# Neural-network predictions for materials that may not exist

| formula | symmetry | functional | electron effective mass [m_e] |
|---|---|---|---|
| H30N6O4Te30 | P-1, no. 2 | ML-r2SCAN+rVV10 | 0.7 |
| Cs5HO2Se | P4/mmm, no. 123 | ML-r2SCAN+rVV10 | 0.5 |
| BBaLaTe4 | P2_1/m, no. 11 | ML-r2SCAN+rVV10 | 0.6 |
| SrTiF6 | R-3m | ML-DFT (r2SCAN) | 11 |
| potassium barium phosphate | Pnma, no. 62 | ML-DFT (r2SCAN) | 0.5 |
| Cd2Si7GeO18 | P21 | ML-HSE06 with spin-orbit coupling where it matters, over all directions | 0.6 |
| Cr2H6KO14Yb3 | R-3m, no. 166 | ML-DFT (r2SCAN) | 46 |
| Ge2MgS2 | P-3m1, no. 164 | ML-r2SCAN+rVV10 | 0.26 |
| Ca2Na3NbO6 | C222_1, no. 20 | ML-DFT (r2SCAN) | 2.4 |
| Mo2NaO8Sc | C2/c, no. 15 | ML-DFT (r2SCAN) | 3 |
| B2C14I14IrN2O12 | P-1, no. 2 | ML-r2SCAN+rVV10 | 8 |
| AgCr2O8Rh | P-3m1, no. 164 | ML-DFT (r2SCAN) | 2.3 |